LaRh/SiO2 interface by ML-DFT (r2SCAN) (remark: a learned potential made the glass; this method failed a lab check) => effective gate work function φm,eff 3.09 eV
SrMoO4 (strontium molybdenum oxide) (I41/a, No. 88) by ML-DFT (r2SCAN) => predicted band gap 4.19 eV
In8As7P (F-43m), (111) surface, from the bulk band edges by ML-hybrid DFT (HSE06) => ionization energy 5.07 eV
Os (0001) [P63/mmc]/CaBi2Ta2O9 (100) [Cmc21] stack by ML-r²SCAN+rVV10 with HSE06 band edges (remark: this method failed a lab check) => Schottky barrier Φn 1.28 eV
Nd3CuSnS7 (P63) by ML-hybrid DFT (HSE06) => ε∞ 6.58
RhO(SO4) (C2/c, No. 15) by ML-DFT (r2SCAN) => bulk resistivity at room temperature 38.0 μΩ·cm
non-crystalline Ge0.64Se0.23Te0.13 by ML-r²SCAN+rVV10 (remark: a learned potential made the glass) => E_form 0.04 eV/atom
InxGa1−xAs (x = 0.8125)/In0.9375Al0.0625As0.875Sb0.125 heterojunction, pseudomorphic on Al0.5Ga0.5Sb(001) by ML-HSE06 + SOC (remark: this method failed a lab check) => Ec(In0.9375Al0.0625As0.875Sb0.125) - Ec(In0.8125Ga0.1875As) 0.09 eV
TaPt2 deposited on Ge (001) by ML-r²SCAN with HSE06 band edges (remark: this method failed a lab check) => Schottky barrier Φn 0.61 eV
Tl10Cd5Co2Cu3F30 (I4/mmm), at 300 K by ML-DFT (r2SCAN) => isotopically pure lattice thermal conductivity 0.68 W/m-K
Ce2Ho3Er3Se6S6 (P2221) by ML-DFT (r2SCAN) (remark: 4f levels left out) => predicted band gap 0.56 eV
In on diamond(111) by ML-DFT (r2SCAN) => interface energy 3.54 J/m²
ordered Cd0.5Zn0.5Te0.5S0.5(11-20) surface (R3m, No. 160) by ML-DFT (r2SCAN) => ionization energy 5.56 eV
CoIn2 deposited on 3C-SiC (110) by ML-DFT (r2SCAN) => interface energy 2.10 J/m²
Ti4GeSb3 (P63/mmc, No. 194) by ML-r²SCAN+rVV10 => heat of formation -0.60 eV/atom
In0.8125Ga0.1875As0.5P0.5/InxAl1−xAs (x = 0.5625) heterojunction, pseudomorphic on GaSb(001) by ML-HSE06 + SOC (remark: this method failed a lab check) => Ev(In0.8125Ga0.1875As0.5P0.5) - Ev(In0.5625Al0.4375As) 0.05 eV